ML estimates for known or invented materials (not simulated directly):

bilayer CrAsS4; ML-r2SCAN+rVV10 (remark: this method failed a lab check); reversible work of separation per unit interface area 0.263 J m⁻²
Fm-3m RbCl(110) on P-3m1 SnS2(0001); ML-r2SCAN+rVV10 with HSE06 band edges; valence band offset of the film with respect to the substrate 0.11 eV
hexagonal TlSbO3 (space group P6322), (0001) surface, from the bulk band edges; ML-r2SCAN; IP 5.25 eV
monoclinic TcAuO3 (space group P21/m), 300 K; ML-r2SCAN+U; lattice thermal conductivity without isotope scattering 21.0 W m⁻¹ K⁻¹
hexagonal Co3Ni2Te (space group P63/m); ML-r2SCAN; Drude plasma frequency 3.40 eV
Ta2C on GaP(110); ML-r2SCAN; interfacial energy γ 1.09 J m⁻²
Mg4B6O12Se (space group I-43m); ML-HSE06; electronic contribution to the dielectric constant 2.89
CaRu on amorphous SiO2; ML-r2SCAN (remark: a learned potential made the glass; this method failed a lab check); metal gate effective work function 3.01 eV
orthorhombic Ir5ScZn6 (space group Immm); ML-r2SCAN; predicted bandgap 0.00 eV
amorphous Bi6Te84S10; ML-r2SCAN+rVV10 (remark: a learned potential made the glass); E-modulus 19.3 GPa
LaAlxSc1−xO3 (x = 0.25)/Ba0.5Ca0.5Hf0.5Ti0.5O3, strained to SrHfO3 (001); an ML model of a dielectric-dependent hybrid + SOC (remark: this method failed a lab check); conduction band offset of the second layer with respect to the first layer -2.05 eV
cubic SrZrO3(110)/tetragonal SrS2(112); ML-r2SCAN+rVV10 with HSE06 band edges; valence band offset of the film with respect to the substrate -2.49 eV
Im-3m Ra(111) on Fm-3m Mg2Ge(111); ML-r2SCAN+rVV10 with HSE06 band edges (remark: this method failed a lab check); φBn -0.08 eV
tetragonal Mg3Ta5Au4 (space group P4/mmm); ML-r2SCAN; predicted bandgap 0.00 eV
TiO2(101) (I41/amd) with a hexagonal YB2(11-20) overlayer; ML-r2SCAN+rVV10 (remark: this method failed a lab check); work of separation (WoS) 1.97 J m⁻²
delafossite PtCoO2(0001) with a hexagonal perovskite Ba5Nb4O15(0001) overlayer; ML-r2SCAN+rVV10 (remark: this method failed a lab check); work of separation (WoS) 2.13 J m⁻²
ordered CuBTe0.5S1.5 (space group C2), Au-for-Te substitution, defect formation energy minimized over growth conditions; ML-r2SCAN with HSE06 band edges (remark: further charges may be stable); E_form (EF at midgap) 1.54 eV
AlSn/a-HfO2; ML-r2SCAN (remark: a learned potential made the glass); unrelaxed work of separation 1.55 J m⁻²
crystalline LuSrC2/a-ZrO2; ML-r2SCAN (remark: a learned potential made the glass; this method failed a lab check); metal gate effective work function 3.54 eV
a-Ga0.9Ba0.1O1.05N0.26 deposited on 4H-SiC; ML-r2SCAN with hybrid band edges (remark: a learned potential made the glass; this method failed a lab check); CBO (insulator minus the semiconductor) -0.99 eV
rhombohedral CsCd(NO2)3 (space group R3); ML-r2SCAN (remark: without LO-TO splitting); highest optical phonon frequency at Γ 1371 1/cm
monolayer HfSe2 on TaS2; ML-r2SCAN+rVV10 with HSE06 band edges (remark: this method failed a lab check); φBn 1.14 eV
triclinic CsGdTlSe2O2 (space group P-1), 300 K; ML-r2SCAN; lattice thermal conductivity without isotope scattering 0.96 W m⁻¹ K⁻¹
orthorhombic C5H16N2O10Te2V2 (space group Pmm2), 300 K; ML-r2SCAN+U; lattice thermal conductivity without isotope scattering 1.42 W m⁻¹ K⁻¹